Estimates, from a fitted model

For each compound: ML-estimated band gap [electron volts]; ML-estimated incompressibility [GPa]
AgTbGeO₄ is 3.26 109
AgMnH4Cl3O2 is 3.99 22.9
Rb₃Zr₂P₅Se₁₈ is 1.89 16.4
Zn₀.₁Ca₀.₉Ti₂MnO₆ is 2.04 182
Bi0.84Dy0.16VO4 is 2.67 81
Na2.82K0.18ZnB5O10 is 3.27 44.1
Sn0.55Ca0.45S is 1.61 49.3
Ba₃Yb₁.₈₄Tm₀.₁₆Cl₂O₅ is 3.62 67